Surrogate-model predictions for real and hypothetical materials (not first-principles results).

With ML-r2SCAN+rVV10, we obtain for SrCdSbF (P4/nmm, tetragonal) (remark: without LO-TO splitting) a highest-frequency Γ mode without LO–TO splitting of 250 cm-1.